ML estimates for possibly hypothetical materials

PbNpF6 (#225) was studied in ML-r2SCAN meta-GGA (remark: without LO-TO splitting), where its maximum zone-center phonon frequency (no LO-TO splitting) equals 523 cm⁻¹.

Within ML-r2SCAN meta-GGA, CaWON2 (#1) (remark: without LO-TO splitting) is found to have a maximum zone-center phonon frequency (no LO-TO splitting) of 1048 cm⁻¹.

Within ML-r2SCAN+U, SrMn(BO3)2 (#148) (remark: without LO-TO splitting) is found to have a maximum zone-center phonon frequency (no LO-TO splitting) of 1240 cm⁻¹.

MoS4 (molybdenum tetrasulfide) (#15) was studied in ML-r2SCAN+rVV10 (remark: without LO-TO splitting), where its maximum zone-center phonon frequency (no LO-TO splitting) equals 546 cm⁻¹.